Estimates for ideal, clean interfaces

We ran ML-predicted r2SCAN+rVV10 on the tetragonal NbIr (101)/cubic Sr3SnO (110) interface and found that its work of separation is 1.43 J/m².
When the monoclinic MoO2 (100)/tetragonal ZrH2 (112) interface is calculated with ML-predicted r2SCAN+rVV10, the work of separation is 2.53 J/m².
When the tetragonal ZnF2 (110)/rhombohedral Sr3V2O8 (01-12) interface is calculated with ML-predicted r2SCAN+rVV10, the work of separation is 0.79 J/m².
We ran ML-predicted r2SCAN+rVV10 on Li(110) on O-ended PtCoO2(0001) (delafossite structure) (remark: this method has passed no lab check, and failed one on pairs that react) and found that its work of separation is 5.16 J/m².
We ran ML-predicted r2SCAN+rVV10 on the tetragonal CuAlS2 (101)/tetragonal CuGaS2 (101) interface and found that its work of separation is 1.77 J/m².
We ran ML-predicted r2SCAN+rVV10 on Pm-3m LaPd3(111) on P63/mmc Os(0001) and found that its work of separation is 3.48 J/m².
We ran ML-predicted r2SCAN+rVV10 on the rhombohedral Bi3Se4 (0001)/rhombohedral Sb2Te2Se (0001) interface (remark: this method failed a lab check: work of separation) and found that its work of separation is 0.29 J/m².